Output of a DFT surrogate (not simulated directly).

monoclinic Ti3Cu2Al4 [C2/m]
functional: ML-r²SCAN
energy of formation: -0.39 eV/atom

orthorhombic Ra2RhO5 [Pnma]
functional: ML-r²SCAN
energy of formation: -1.89 eV/atom

monoclinic Ta2VTe2Se4 [Pm]
functional: ML-r²SCAN
energy of formation: -0.74 eV/atom

rhombohedral PdPt3In4 [R3]
functional: ML-r2SCAN+rVV10
energy of formation: -0.57 eV/atom